Machine-learning estimates, not calculations

| crystal | space group | case | theory | remark | result |
|---|---|---|---|---|---|
| InGaZnO4 (indium gallium zinc oxide) | #10 | complex formed by a Nb-for-Zn substitution and interstitial Zn (Nb_{Zn}–Zn_{i}), an ordered alloy | ML-predicted hybrid DFT (HSE06) | shallow levels aren't counted | trap level Et − Ev (+5/+4) 1.75 eV |
| CaF2 | Fm-3m | Ag on Ca's site next to interstitial Be | ML-predicted hybrid DFT (HSE06) | - | complex binding energy for Ag_{Ca}⁰ + Be_{i}⁺² → (Ag_{Ca}–Be_{i})⁺² (> 0 is attractive) 0.57 eV |